Calculated results with some random noise added

approximate HSE06 hybrid DFT run on Si, defect pair of substitutional C and substitutional Bi finished: E_bind (isolated defects minus complex) for Bi_Si^0 + C_Si^0 -> (Bi_Si-C_Si)^0 = 0.27 eV